Surrogate-model predictions

1. tantalum diarsenide (20-1) [C2/m] deposited on RbLuSe2(11-20) [R-3m]: ML-estimated r2SCAN+rVV10 (remark: this method failed a lab check: work of separation) ideal work of separation (W_sep) 0.63 J/m2
2. carbon(0001) [P6_3/mmc] deposited on praseodymium oxytelluride (101) [I4/mmm]: ML-estimated r2SCAN+rVV10 (remark: this method failed a lab check: work of separation) ideal work of separation (W_sep) 0.31 J/m2
3. tin(101) [I4_1/amd] deposited on silicon(111) [Fd-3m]: ML-estimated r2SCAN+rVV10 (remark: this method failed a lab check: work of separation) ideal work of separation (W_sep) 2.04 J/m2
4. AuSn(0001) [P6_3/mmc] deposited on Ba5Ta4O15(0001) [P-3m1]: ML-estimated r2SCAN+rVV10 (remark: this method failed a lab check: work of separation) ideal work of separation (W_sep) 0.63 J/m2
5. Ti3Se4(10-10) [P6_3/m] deposited on zirconia(110) [Fm-3m]: ML-estimated r2SCAN+rVV10 (remark: this method failed a lab check: work of separation) ideal work of separation (W_sep) 1.78 J/m2
6. Mo3Ge(100) [Pm-3n] deposited on indium fluoride (10-14) [R-3c]: ML-estimated r2SCAN+rVV10 (remark: this method failed a lab check: work of separation) ideal work of separation (W_sep) 2 J/m2
7. gold(111) [Fm-3m] deposited on ruthenium diarsenide (001) [Pnnm]: ML-estimated r2SCAN+rVV10 (remark: this method failed a lab check: work of separation) ideal work of separation (W_sep) 1.96 J/m2
8. P6422 TaSi2(0001) on Pnma SrCaGe(001): ML-estimated r2SCAN+rVV10 (remark: this method failed a lab check: work of separation) ideal work of separation (W_sep) 1.79 J/m2
9. Cmc21 WP2(021) on P63/mmc Tm(0001): ML-estimated r2SCAN+rVV10 ideal work of separation (W_sep) 4 J/m2
10. aluminum(100) [Fm-3m] deposited on MgAg(111) [Pm-3m]: ML-estimated r2SCAN+rVV10 ideal work of separation (W_sep) 1.93 J/m2
11. hafnium diboride (11-20) [P6/mmm] deposited on ZrNi3(0001) [P6_3/mmc]: ML-estimated r2SCAN+rVV10 ideal work of separation (W_sep) 4.46 J/m2
12. titanium diantimonide (101) [I4/mcm] deposited on boron phosphate (100) [I-4]: ML-estimated r2SCAN+rVV10 (remark: this method failed a lab check: work of separation) ideal work of separation (W_sep) 0.43 J/m2